# Neural-network predictions (not first-principles results)

P63/mmc C(0001)/Fm-3m Na2Se(111) stack by ML-r2SCAN+rVV10 (remark: this method failed a lab check) → interfacial work of separation 0.26 J/m²
Mg2CeTa2O9 (space group R3c) by ML-HSE06 → heat of formation -3.08 eV per atom
a-In–Ca–O–N (45 at.% In, 2.4 at.% Ca, 17.9 at.% O and 34.7 at.% N) by ML-r2SCAN with HSE06's shift (remark: a learned potential made the glass; this method failed a lab check) → predicted Tauc gap energy ET 1.42 eV
a-SiOH (atomic ratio Si:O:H = 42:19:39, 1.941 g/cc) by ML-r2SCAN+rVV10 (remark: a learned potential made the glass) → formation energy per atom -0.66 eV per atom
single-layer antimonene on a Mo(110) electrode by ML-r2SCAN+rVV10 → work per unit area to rigidly separate the interface 1.81 J/m²
Ca6GaN5(10-12) slab (space group P63/mcm), from the bulk band edges by ML-r²SCAN → IP 2.89 eV
La2YMg2 (space group I4/mmm) by ML-r²SCAN → intrinsic resistivity at 300 K 78 uOhm cm
Cu (space group P63/mmc), isolated In impurity by ML-r2SCAN+rVV10 → E_sol relative to the pure solute element 0.30 eV
Zn2Sn2AsP3 (space group C2), (100) surface, from the bulk band edges by ML-r²SCAN → IP 5.30 eV
Al6Zn2Cd2Te13 (space group R-3) by ML-r2SCAN+rVV10 → hole eff. mass 1.09 m0
Pnma SrZrO3(001) on P-3m1 SnS2(0001) by ML-r2SCAN+rVV10 (remark: this method failed a lab check) → interfacial work of separation 0.37 J/m²
P-6m2 NbN(10-11)/P63/mmc Ru(10-10) stack by ML-r2SCAN+rVV10 (remark: this method failed a lab check) → interfacial work of separation 5.00 J/m²
ordered MgSn0.5Si0.5N2 (space group I-42m), N vacancy (V_N) by ML-HSE06 (remark: further charges may be stable) → donor level (+/0) above Ev 2.80 eV
ordered InAs0.5Sb0.5 (space group I-42d), As–In antisite pair, charge: 0 by ML-r2SCAN+rVV10 → energy required to interchange two atoms on nearby lattice sites 2.84 eV
amorphous Al2O3 on Ga2AsSb by ML-r2SCAN with hybrid band edges (remark: a learned potential made the glass; this method failed a lab check) → conduction-band offset (Al2O3 minus Ga2AsSb) 2.62 eV
LaScTeP (space group P4/mmm) by ML-HSE06 → predicted E_gap 0.00 eV